Note: every value here is a machine-learned estimate of the named method's result; none was calculated or measured. Some random noise has been added.

For the relaxed separation energy per unit area for Sn(100) bonded to V-terminated SrVO3(001) with 2.7e14 magnesium atoms per square centimetre in between (remark: not checked against measurements), the ML-estimated DFT-r2SCAN value is 0.6 J/m^2.
This section concerns S on O's site next to interstitial Cr in MgO (Fm-3m), whose binding energy (energy released on pairing) for neutral defects in ML-estimated DFT-HSE06 is 0.66 eV.
The relaxed interfacial work of separation for a film of Au(111) on Ti-terminated Ti2SC(0001) with hydrogen at a dose of 4.8e14 cm^-2 at the interface (remark: this method has passed no lab check, and failed one on pairs that react), according to ML-estimated r2SCAN+rVV10, is about 2.82 J/m^2.
In ML-estimated DFT-HSE06, the binding energy (energy released when two neutral defects form a neutral pair) associated with a pair of adjacent defects in single-layer MoS2 comprising one selenium atom in place of a host S atom and a single tellurium atom replacing S is 0.51 eV.
If ML-estimated DFT-HSE06 is used for platinum at an interstitial site neighboring scandium at an interstitial site in tetragonal SnO, the resulting complex binding energy (neutral pair from neutral constituents, energy released on pairing) is 1.4 eV.
This section concerns Ru(0001) deposited over 1.7e14 atoms/cm² of nitrogen on B-terminated HfB2(0001) (remark: this method has passed no lab check, and failed one on pairs that react), whose work of separation (relaxed, with the impurity staying on whichever surface gives the lower energy) in ML-estimated r2SCAN+rVV10 is 4.46 J/m^2.
We consider Pt on Ge's site next to interstitial S in zinc-blende SiGe (F-43m, an ordered alloy), for which the ML-estimated DFT-HSE06 binding energy (positive if they attract) (between neutral defects) is 0.4 eV.
Question: For the Ag–Ta complex (Ag_i–Ta_Si) in diamond cubic elemental silicon (Fd-3m, cubic), what is the E_b for neutral defects (energy released on pairing) in ML-estimated DFT-HSE06? Answer: 1.03 eV.
For the (O_i–O_S) defect complex in molybdenite (MoS2) (P63/mmc, #194), the E_bind (neutral defects, positive if bound) expected from ML-estimated DFT-HSE06 is 0.2 eV.
The ML-estimated DFT-r2SCAN value of the relaxed work of separation for the TiN(001)-on-MoB(112) interface carrying boron at a dose of 5.2e14 cm^-2 (remark: not checked against measurements) is about 1.9 J/m^2.
Going by ML-estimated DFT-HSE06, the binding energy (positive if they attract) (between neutral defects) for a Bi_O-P_O pair in anatase TiO2 should be 1.2 eV.
ML-estimated DFT-HSE06 predicts the complex binding energy (sum of the two neutral formation energies minus that of the neutral pair) for one barium atom in place of a host W atom with hydrogen on the S sublattice as its nearest neighbour in single-layer WS2 to be 3.1 eV.
ML-estimated DFT-HSE06 | a molybdenum interstitial neighboring tungsten incorporated on the aluminum sublattice in theta-Al2O3 | pair binding energy for neutral pair from neutral constituents (isolated defects minus complex) | 2.4 eV
For the Rh(111)-on-VN(001) interface carrying 0.31 ML of chlorine (remark: not checked against measurements), the ML-estimated DFT-r2SCAN interfacial work of separation is 0.26 J/m^2.
We report the ML-estimated DFT-HSE06 complex binding energy (isolated defects minus complex) for neutral pair from neutral constituents for a vanadium substitutional neighboring the nitrogen interstitial in Si as about 2.95 eV.
